Estimates for ideal, clean interfaces

When a hexagonal ZnS(0001)A/trigonal CaI2(0001) junction is calculated with ML-r2SCAN+rVV10, the work of interfacial separation is 0.17 J m⁻². We ran ML-r2SCAN+rVV10 on a cubic TiW(110) [bcc (110)]/orthorhombic OsAs2(101) junction (remark: this method failed a lab check: work of separation) and found that its work of interfacial separation is 4.1 J m⁻². When a cubic ZnAl2O4(111)/rhombohedral GeSb2Te4(0001) junction is calculated with ML-r2SCAN+rVV10, the work of interfacial separation is 1.01 J m⁻². When Fm-3m InTe(100) on Fd-3m Fe3O4(100) is calculated with ML-r2SCAN+rVV10, the work of interfacial separation is 0.96 J m⁻². We ran ML-r2SCAN+rVV10 on an orthorhombic CaZrO3(010)/cubic PbTiO3(110) junction and found that its work of interfacial separation is 1.74 J m⁻². We ran ML-r2SCAN+rVV10 on TiN(001) in contact with Si3N4(10−10) (β-silicon nitride structure) (remark: this method failed its lab check) and found that its work of separation (WoS) is 1.32 J m⁻². We ran ML-r2SCAN+rVV10 on a W5Si3-type V5Si3(101)/trigonal BaMg2As2(0001) junction (remark: this method failed a lab check: work of separation) and found that its work of interfacial separation is 1.65 J m⁻². When a rhombohedral Ni3C(01-12)/trigonal Ni2In3(01-11) junction is calculated with ML-r2SCAN+rVV10, the work of interfacial separation is 3.11 J m⁻². When a tetragonal FeF2(110)/cubic FeS2(100) junction is calculated with ML-r2SCAN+rVV10, the work of interfacial separation is 0.85 J m⁻². We ran ML-r2SCAN+rVV10 on a body-centered cubic W(110)/tetragonal TiAlN2(001) [rock salt (100)] junction and found that its work of interfacial separation is 3.32 J m⁻². We ran ML-r2SCAN+rVV10 on Rh(111) in contact with TiSi-ended Ti5Si3(10−11) (Mn5Si3 structure) (remark: this method has passed no lab check, and failed one on pairs that react) and found that its work of separation (WoS) is 5.11 J m⁻². We ran ML-r2SCAN+rVV10 on P63/mmc Ru(0001) on P4/mmm K2PtCl4(201) (remark: this method failed a lab check: work of separation) and found that its work of interfacial separation is 0.55 J m⁻². We ran ML-r2SCAN+rVV10 on a tetragonal V3B2(201)/orthorhombic NbB(010) junction and found that its work of interfacial separation is 4.89 J m⁻². When Bi(0001) in contact with LaOCl(001) (matlockite structure) is calculated with ML-r2SCAN+rVV10 (remark: this method failed a lab check: a work of adhesion's change between two substrates), the work of separation (WoS) is 0.27 J m⁻². When R3m NiS(11-20) on Cmcm Y3Ge4(001) is calculated with ML-r2SCAN+rVV10, the work of interfacial separation is 1.96 J m⁻². We ran ML-r2SCAN+rVV10 on a marcasite-type NiSb2(010)/scheelite-type CaZnF4(101) junction (remark: this method failed a lab check: work of separation) and found that its work of interfacial separation is 0.41 J m⁻². When a MgCu2-type YNi2(100)/pyrochlore Bi2Ru2O7(100) junction is calculated with ML-r2SCAN+rVV10, the work of interfacial separation is 5 J m⁻². We ran ML-r2SCAN+rVV10 on Rh(111) in contact with Na2O(111) (antifluorite structure) (remark: this method failed a lab check: a work of adhesion's change between two substrates) and found that its work of separation (WoS) is 0.62 J m⁻². When Fm-3m PrN(100) on Fm-3m PbS(111) is calculated with ML-r2SCAN+rVV10, the work of interfacial separation is 0.44 J m⁻². When a rhombohedral CdCN2(01-12)/cubic PbF2(111) junction is calculated with ML-r2SCAN+rVV10, the work of interfacial separation is 0.65 J m⁻². When a face-centered cubic Pt(110)/tetragonal Mo5Ge3(110) junction is calculated with ML-r2SCAN+rVV10, the work of interfacial separation is 4.47 J m⁻². We ran ML-r2SCAN+rVV10 on Cmcm ScGe(111) on Fm-3m NaCl(100) (remark: this method failed a lab check: work of separation) and found that its work of interfacial separation is 0.28 J m⁻². We ran ML-r2SCAN+rVV10 on an A15 Nb3Te(100)/hexagonal YB2(11-20) junction and found that its work of interfacial separation is 3.29 J m⁻². We ran ML-r2SCAN+rVV10 on Na(110) on NbB(111) (CrB structure) (remark: this method has passed no lab check, and failed one on pairs that react) and found that its work of separation (WoS) is 1.32 J m⁻². When a cubic LaRh2(100)/cubic ScSe(100) junction is calculated with ML-r2SCAN+rVV10, the work of interfacial separation is 2.1 J m⁻². When Ru(0001) in contact with TiO2(001) (brookite structure) is calculated with ML-r2SCAN+rVV10 (remark: this method failed a lab check: a work of adhesion's change between two substrates), the work of separation (WoS) is 1.53 J m⁻². We ran ML-r2SCAN+rVV10 on a cubic SiC2N4(111)/hexagonal WS2(0001) junction and found that its work of interfacial separation is 0.38 J m⁻². When a hexagonal MoC(10-10)/rhombohedral CuAlO2(01-12) junction is calculated with ML-r2SCAN+rVV10 (remark: this method failed a lab check: work of separation), the work of interfacial separation is 1.69 J m⁻². We ran ML-r2SCAN+rVV10 on a tetragonal FePt(001)/trigonal IrGe4(10-11) junction and found that its work of interfacial separation is 3.77 J m⁻². We ran ML-r2SCAN+rVV10 on a cubic MgAl2O4(111)/rhombohedral Al4C3(0001) junction and found that its work of interfacial separation is 1.88 J m⁻². We ran ML-r2SCAN+rVV10 on Fm-3m Cu(100) on P4/nmm BaZrN2(001) (remark: this method failed a lab check: work of separation) and found that its work of interfacial separation is 1.01 J m⁻². When a tetragonal TiAl(110)/cubic LaMg2(100) junction is calculated with ML-r2SCAN+rVV10, the work of interfacial separation is 1.98 J m⁻².